Task: estimate the ML-r2SCAN+rVV10 with HSE06 band edges result for a cubic zirconium nitride (100) contact to monoclinic zirconia(110) (remark: this method failed a lab check).
Answer: electron barrier 0.73 eV

Q: What does ML-r2SCAN with HSE06 band edges give for Br on Se's site in MgMn5Se6 [P32] (in the growth that favours it most) (remark: further charges may be stable)?
A: The formation energy with Fermi level in mid gap is 0.48 eV.

Q: What does ML-HSE06 give for interstitial Ga in K3Ga2As3 [P21/m] (remark: further charges may be stable)?
A: The transition level above valence band (+1/0) is 1.11 eV.

Q: What does ML-r²SCAN give for the (101̄0) face of trigonal magnesium zinc fluoride (MgZn₂F₆) [P3̄1m] (from the bulk band edges)?
A: The ionization energy is 8.51 eV.

Q: What does ML-r²SCAN give for Zn3CuAl3Ge2 [P-62m]?
A: The bulk modulus is 87 GPa.

Task: estimate the ML-r²SCAN result for the (111) face of cubic intermetallic NiAuBi [F4̄3m].
Answer: surface energy 0.70 J/m²

Task: estimate the ML-r2SCAN+rVV10 result for orthorhombic tantalum palladium selenide (TaPd₂Se₄) [Pbam].
Answer: plasma frequency 2.14 eV

Q: What does ML-HSE06 give for orthorhombic CaRbAsO₄ [Cmcm]?
A: The estimated band gap is 5.59 eV.

Q: What does ML-r²SCAN give for Ti₁₁Ge₈₉ glass (remark: a learned potential made the glass)?
A: The static dielectric constant is 23.8.

Task: estimate the ML-r2SCAN+rVV10 result for (La₂O₃)₀.₄₄₉(BaO)₀.₄₇₈(HfO₂)₀.₀₇₂ glass (remark: a learned potential made the glass).
Answer: density 6.00 g/cm³

Task: estimate the ML-r²SCAN result for tetragonal intermetallic Ca₄La₃Ga [P4/mmm].
Answer: bulk modulus 24.7 GPa

Q: What does ML-r²SCAN give for the (011) face of triclinic cesium titanium tungsten oxide (Cs₂TiW₃O₁₂) [P1]?
A: The surface energy is 0.57 J/m².

Q: What does ML-HSE06 give for orthorhombic ZnGa₂Se₃S [C222₁]?
A: The electronic permittivity is 6.20.

Q: What does ML-HSE06 give for C replacing Ge in tetragonal AgGaGeS₄ [I4̄] (remark: further charges may be stable)?
A: The transition level above valence band (0/-1) is 2.26 eV.

Task: estimate the ML-r2SCAN+rVV10 result for cubic LuPd(111) deposited on cubic cesium bromide (110), fit 2 (remark: this method failed a lab check).
Answer: work of separation 0.62 J/m²

Q: What does ML-PBEsol give for tetragonal K₂NaOBr [P4/mmm]?
A: The estimated band gap is 0.83 eV.

Task: estimate the ML-r²SCAN result for rhombohedral potassium beryllium oxide (K₄Be₃O₅) [R3̄].
Answer: hole mass 12.7 m_e

Task: estimate the ML-r²SCAN result for the (20-25) surface of NbRh6 [R-3m].
Answer: work function 4.69 eV

Task: estimate the ML-r2SCAN+rVV10 result for tetragonal bismuth magnesium selenide (Bi₂MgSe₄) [P4₁22].
Answer: estimated band gap 1.16 eV

Task: estimate the ML-r2SCAN+rVV10 result for orthorhombic strontium zirconate (001) deposited on fcc copper(110) (remark: this method failed a lab check).
Answer: work of separation 1.48 J/m²

Task: estimate the ML-r2SCAN+rVV10 with HSE06 band edges result for Pca21 PtGeSe(100) on Fd-3m Ge(110), fit 2.
Answer: valence offset (film less substrate) -0.69 eV

Q: What does ML-r²SCAN give for orthorhombic barium gold germanide (Ba₂AuGe₃) [Fmmm]?
A: The formation energy is -0.74 eV per atom.

Q: What does ML-r2SCAN+rVV10 give for cubic intermetallic Sc₆Ru₇Al₁₆ [Fm3̄m]?
A: The estimated band gap is 0.00 eV.

Task: estimate the ML-r2SCAN with HSE06 band edges result for Ti2Ga3 on 6H-SiC(0001) (remark: this method failed a lab check).
Answer: electron barrier 0.73 eV